Surrogate-model predictions

When a complex of a Ba_Hf substitution and an extra, interstitial N atom in monoclinic HfO2 is calculated with surrogate HSE06, the association energy for Ba_Hf(-2) + N_i(-1) → Ba_Hf–N_i(-3) is 0.1 eV.
When the nearest-neighbour configuration of the K-on-Al substitution and an extra Fe atom between lattice sites in α-Al2O3 is calculated with surrogate HSE06 (remark: shallow levels aren't counted), the thermodynamic +2/+1 level above the valence band is 0.96 eV.